About these data: all values are estimated by a machine-learned model of the named method and are neither calculated nor measured. Some random noise has been added.

Entry for Li on W's site next to interstitial Ru in 2H-WSe2 (P63/mmc): estimated hybrid DFT (HSE06) pair binding energy for neutral pair from neutral constituents (energy released on pairing) = about 3.7 eV.
Estimated binding energy Eb for neutral pair from neutral constituents (isolated defects minus complex) for a pair made of a Sc substitutional on Ga and a Cr interstitial defect in alpha-GaN (estimated hybrid DFT (HSE06)): 1.15 eV.
The capture energy (drop in energy on adding one neutral interstitial to the neutral cluster) that estimated hybrid DFT (HSE06) assigns to the TeV complex in diamond-cubic Ge (Fd-3m) after capturing an extra Mn atom between lattice sites is 3.2 eV.
Next is a single B interstitial bound to a monovacancy with four Bi substituted in its first shell in diamond cubic Si (Fd-3m, #227), where estimated hybrid DFT (HSE06) puts the sequential binding energy (energy with which the preformed neutral cluster holds one further neutral interstitial) at 2.2 eV.
What does estimated DFT (r2SCAN) give for the best-site segregation energy (interface minus semiconductor interior) of the trichromium silicide/SiGe(110) interface with the H interstitial (remark: an idealized interface)? about -1.6 eV.
Applied to a Cu–vacancy defect pair (Cu_{i}–v_{Ge}) in zinc-blende Si0.5Ge0.5 (ordered alloy phase), estimated hybrid DFT (HSE06) gives the Eb for neutral defects (positive means attraction) as about 3.1 eV.
The work of separation (relaxed, with the impurity staying on whichever surface gives the lower energy) that estimated r2SCAN+rVV10 assigns to the silver(001)/tungsten disilicide (001) (molybdenum disilicide type) stack with a sheet density of 1.2e15 Cl atoms per cm² between the layers (remark: this method has passed no lab check, and failed one on pairs that react) is 1.3 J/m².
The estimated hybrid DFT (HSE06) value of the binding energy (positive if they attract) (between neutral defects) for Fe on Ge's site next to Y on Ge's site in alpha-quartz GeO2 (P3121) is 1.80 eV.
In the case of substitutional Se on the Si site at the interface between Mg0.8Al0.2O1.1 and silicon(001) (remark: an idealized interface; a learned potential made the glass), the bulk-to-interface segregation energy from estimated DFT (r2SCAN) is -0.9 eV.
Using estimated hybrid DFT (HSE06), we find that the E_b (positive = bound) for neutral defects for the (Nᵢ + Alᵢ) complex in alpha-quartz silica is 6.6 eV.
Within the estimated DFT (r2SCAN) approximation, the segregation energy (final minus initial energy as the dopant leaves the semiconductor interior for the best interface site) for the N_Si substitutional defect where IrSn2 meets SiGe(001) (remark: an idealized interface) takes the value -2.0 eV.
The short answer is that the estimated DFT (r2SCAN) minimum segregation energy (interface minus semiconductor interior, at the most favourable site) for S substituting for Si at the junction of silica and silicon(001) (remark: an idealized interface; a learned potential made the glass) is -1.2 eV.
When the Al3Sc(111)/Ti-terminated titanium diboride (0001) (aluminium diboride type) junction incorporating Cl at an areal density of 11.7 nm^-2 (remark: not checked against measurements) is treated with estimated DFT (r2SCAN), the separation energy per unit area (after relaxation, impurity kept on the side that minimizes the energy) is 0.1 J/m².
We consider the Sb$_{F}$–Hf$_{i}$ center in fluorite calcium fluoride, for which the estimated hybrid DFT (HSE06) binding energy E$_b$ (neutral pair from neutral constituents, isolated defects minus complex) is 5.27 eV.
Q: What is the estimated DFT (r2SCAN) relaxed interfacial work of separation for an interface holding S at 8.3 atoms per nm² between iridium(111) and Pt-terminated PtCoO2(0001) (delafossite type) (remark: not checked against measurements)? A: 2.2 J/m².
Question: For the InV cluster in diamond-cubic Ge (Fd-3m) with one Mo atom in an interstitial position attached, what is the interstitial binding energy (relative to the existing neutral cluster and a distant neutral interstitial, positive if bound) in estimated hybrid DFT (HSE06)? Answer: 2.4 eV.
